Machine-learning estimates, not calculations

body-centered tetragonal In(101) grown on rhombohedral SrCN₂(112̄0) by estimated r²SCAN+rVV10 (remark: this method failed a lab check: work of separation) => work of separation 0.55 J/m²
orthorhombic Y₄C₅(110) grown on trigonal Cs₂PtC₂(112̄0) by estimated r²SCAN+rVV10 (remark: this method failed a lab check: work of separation) => work of separation 0.94 J/m²
F-43m CuI(100) on F-43m AlSb(110) by estimated r²SCAN+rVV10 => work of separation 0.42 J/m²
R-3m PdCoO2(01-12) on R-3m CdCl2(0001) by estimated r²SCAN+rVV10 (remark: this method failed a lab check: work of separation) => work of separation 0.32 J/m²
cubic MgPd(110) grown on bcc Ra(100) by estimated r²SCAN+rVV10 => work of separation 1.23 J/m²
F-43m ZnS(110) on I4/mmm Ba2ZrS4(001) by estimated r²SCAN+rVV10 => work of separation 0.44 J/m²
Fm-3m K2Se(110) on Cmcm CaPtO3(110) by estimated r²SCAN+rVV10 => work of separation 1.22 J/m²
Cmcm TiSi2(010) on P-3m1 CaZn2As2(0001) by estimated r²SCAN+rVV10 (remark: this method failed a lab check: work of separation) => work of separation 2.05 J/m²
trigonal AgScSe₂(101̄0) grown on hexagonal CuScO₂(101̄0) by estimated r²SCAN+rVV10 => work of separation 0.89 J/m²
tetragonal TiAl₃(101) grown on rock-salt ThP(100) by estimated r²SCAN+rVV10 => work of separation 1.78 J/m²
P6/mmm HfB2(10-11) on Pnma TiB(210) by estimated r²SCAN+rVV10 => work of separation 4.1 J/m²
hexagonal Hf(101̄0) grown on rhombohedral RbHoS₂(101̄4) by estimated r²SCAN+rVV10 (remark: this method failed a lab check: work of separation) => work of separation 1.54 J/m²
Ca(001)/4H-type SiC(112̄0) interface by estimated r²SCAN+rVV10 (remark: this method failed its lab check) => work of separation 2.32 J/m²
orthorhombic HfSi(110) grown on half-Heusler TaRuSb(110) by estimated r²SCAN+rVV10 (remark: this method failed a lab check: work of separation) => work of separation 2.78 J/m²
Zr(0001)/Nb-terminated NbB₂(0001) interface by estimated r²SCAN+rVV10 (remark: this method has passed no lab check, and failed one on pairs that react) => work of separation 4.58 J/m²
I4/mmm TiGa3(101) on Fm-3m Rh(110) by estimated r²SCAN+rVV10 => work of separation 4.96 J/m²
tetragonal AlInP₂(100) [zincblende (110)] grown on tetragonal Sr₂ZnN₂(001) by estimated r²SCAN+rVV10 => work of separation 1 J/m²
cubic MgSe₂(100) grown on tetragonal PbClF(001) by estimated r²SCAN+rVV10 => work of separation 0.25 J/m²
hexagonal BaAg₅(101̄0) grown on hexagonal Co(0001) by estimated r²SCAN+rVV10 => work of separation 2.14 J/m²
AlB2-type ThNi₂(101̄1) grown on tetragonal BaNb₇O₉(001) by estimated r²SCAN+rVV10 => work of separation 1.67 J/m²
F-43m BN(110) on P-3m1 Li2CeN2(0001) by estimated r²SCAN+rVV10 => work of separation 1.11 J/m²
hexagonal BN(0001) grown on orthorhombic BaGeO₃(001) by estimated r²SCAN+rVV10 => work of separation 0.43 J/m²
β-Mo₂N(100) grown on bcc Cr(110) by estimated r²SCAN+rVV10 => work of separation 4.03 J/m²
P2/c InTaO4(010) on F-43m TiCoSb(110) by estimated r²SCAN+rVV10 => work of separation 1.56 J/m²
cubic TmAu(100) grown on fcc Cu(100) by estimated r²SCAN+rVV10 => work of separation 3.06 J/m²
C15 NdMg₂(110) grown on cubic CsAu(110) by estimated r²SCAN+rVV10 (remark: this method failed a lab check: work of separation) => work of separation 1.08 J/m²
Pd(111)/Mg-terminated MgB₂(0001) interface by estimated r²SCAN+rVV10 (remark: this method has passed no lab check, and failed one on pairs that react) => work of separation 4.05 J/m²
P63/mmc PdTe(10-10) on R-3m CdCN2(01-12) by estimated r²SCAN+rVV10 (remark: this method failed a lab check: work of separation) => work of separation 0.34 J/m²
Sc(0001)/Al-terminated Ta₂AlC(0001) interface by estimated r²SCAN+rVV10 (remark: this method has passed no lab check, and failed one on pairs that react) => work of separation 3.11 J/m²
I4/mmm TiAl3(001) on Pnma GdScO3(100) by estimated r²SCAN+rVV10 (remark: this method failed a lab check: work of separation) => work of separation 1.84 J/m²
hexagonal Ti₂AlC(0001) grown on monoclinic Pd₅B₂(100) by estimated r²SCAN+rVV10 => work of separation 4.49 J/m²
P63/mcm Nb5N6(0001) on Fd-3m LaMg2(100) by estimated r²SCAN+rVV10 => work of separation 2.79 J/m²